# Values estimated by a neural network (not calculations)

Within ML-HSE06+SOC, the junction between GaP and InxGa1−xAs (x = 0.75) grown on InP(001) (remark: this method failed a lab check) is found to have a conduction-band edge of the second layer above that of the first layer of -0.46 eV. Within ML-HSE06+SOC, the junction between GaSb and Al0.5625Ga0.4375As0.4375Sb0.5625 grown on InP(001) (remark: this method failed a lab check) is found to have a conduction-band edge of the second layer above that of the first layer of 0.13 eV. Within ML-HSE06+SOC, InP/Al0.25Ga0.75As on GaAs(001) (remark: this method failed a lab check) is found to have a conduction-band edge of the second layer above that of the first layer of 0.34 eV. the junction between InxGa1−xAs (x = 0.4375) and InxAl1−xP (x = 0.875) grown on GaAs(001) was studied in ML-HSE06+SOC (remark: this method failed a lab check), where its conduction-band edge of the second layer above that of the first layer equals 0.37 eV. the junction between GaAs and Zn0.875Cd0.125S0.5Se0.375Te0.125 grown on In0.75Al0.25As(001) was studied in ML-HSE06+SOC (remark: this method failed a lab check), where its conduction-band edge of the second layer above that of the first layer equals 0.38 eV. the junction between In0.875Al0.125As0.0625P0.9375 and In0.5Al0.5As0.75Sb0.25 grown on AlP0.1875Sb0.8125(001) was studied in ML-HSE06+SOC (remark: this method failed a lab check), where its conduction-band edge of the second layer above that of the first layer equals 0.14 eV. MgS0.875Se0.125/In0.1875Al0.6875Ga0.125P on InP(110) was studied in ML-HSE06+SOC (remark: this method failed a lab check), where its conduction-band edge of the second layer above that of the first layer equals -0.45 eV. Within ML-HSE06+SOC, the junction between GaAs and AlxGa1−xP (x = 0.25) grown on GaAs(110) (remark: this method failed a lab check) is found to have a conduction-band edge of the second layer above that of the first layer of 0.11 eV. Within ML-HSE06+SOC, the junction between In0.25Al0.5625Ga0.1875As and AlxGa1−xAs (x = 0.125) grown on GaP(110) (remark: this method failed a lab check) is found to have a conduction-band edge of the second layer above that of the first layer of 0.32 eV. Within ML-HSE06+SOC, the junction between AlxGa1−xSb (x = 0.125) and In0.25Al0.375Ga0.375Sb grown on InP(110) (remark: this method failed a lab check) is found to have a conduction-band edge of the second layer above that of the first layer of -0.04 eV. the junction between Zn0.3125Mg0.6875S0.875Se0.125 and In0.0625Al0.125Ga0.8125P0.875Sb0.125 grown on GaAs(001) was studied in ML-HSE06+SOC (remark: this method failed a lab check), where its conduction-band edge of the second layer above that of the first layer equals -0.16 eV. the junction between In0.3125Al0.4375Ga0.25As and AlxGa1−xAs (x = 0.125) grown on GaAs(001) was studied in ML-HSE06+SOC (remark: this method failed a lab check), where its conduction-band edge of the second layer above that of the first layer equals -0.05 eV. the junction between AlAs1−xPx (x = 0.9375) and InxAl1−xAs (x = 0.3125) grown on InAs(001) was studied in ML-HSE06+SOC (remark: this method failed a lab check), where its conduction-band edge of the second layer above that of the first layer equals 0.43 eV. Within ML-HSE06+SOC, the junction between Al0.75Ga0.25As0.5625Sb0.4375 and In0.0625Al0.8125Ga0.125As grown on In0.125Ga0.875As(001) (remark: this method failed a lab check) is found to have a conduction-band edge of the second layer above that of the first layer of -0.05 eV. Within ML-HSE06+SOC, the junction between InxAl1−xAs (x = 0.9375) and Al0.375Ga0.625As0.125Sb0.875 grown on GaSb(001) (remark: this method failed a lab check) is found to have a conduction-band edge of the second layer above that of the first layer of 1.02 eV. the junction between MgS1−xSex (x = 0.5625) and Al0.625Ga0.375As0.6875Sb0.3125 grown on InP(001) was studied in ML-HSE06+SOC (remark: this method failed a lab check), where its conduction-band edge of the second layer above that of the first layer equals 0.01 eV. Within ML-HSE06+SOC, the junction between Si1−xGex (x = 0.9375) and CdxMg1−xS (x = 0.1875) grown on InP(110) (remark: this method failed a lab check) is found to have a conduction-band edge of the second layer above that of the first layer of 0.64 eV. Within ML-HSE06+SOC, the junction between In0.0625Al0.5Ga0.4375As and In0.25Al0.75As0.5Sb0.5 grown on GaAs(001) (remark: this method failed a lab check) is found to have a conduction-band edge of the second layer above that of the first layer of -0.28 eV. Within ML-HSE06+SOC, the junction between Si1−xGex (x = 0.03125) and Si1−xGex (x = 0.53125) grown on GaAs(110) (remark: this method failed a lab check) is found to have a conduction-band edge of the second layer above that of the first layer of 0.31 eV. Within ML-HSE06+SOC, the junction between InxGa1−xAs (x = 0.125) and In0.125Al0.875As0.125P0.875 grown on Ge(110) (remark: this method failed a lab check) is found to have a conduction-band edge of the second layer above that of the first layer of 0.07 eV. the junction between InxGa1−xAs (x = 0.5) and InxGa1−xAs (x = 0.375) grown on InP(001) was studied in ML-HSE06+SOC (remark: this method failed a lab check), where its conduction-band edge of the second layer above that of the first layer equals -0.01 eV. the junction between In0.5Al0.5As0.625Sb0.375 and In0.25Al0.1875Ga0.5625Sb grown on Al0.625Ga0.375Sb(001) was studied in ML-HSE06+SOC (remark: this method failed a lab check), where its conduction-band edge of the second layer above that of the first layer equals 0.25 eV. the junction between In0.0625Ga0.9375As0.9375P0.0625 and Si0.125Ge0.75Sn0.125 grown on GaAs(110) was studied in ML-HSE06+SOC (remark: this method failed a lab check), where its conduction-band edge of the second layer above that of the first layer equals -0.09 eV. Within ML-HSE06+SOC, the junction between HgxCd1−xS (x = 0.0625) and InxGa1−xAs (x = 0.75) grown on InP(001) (remark: this method failed a lab check) is found to have a conduction-band edge of the second layer above that of the first layer of -0.16 eV.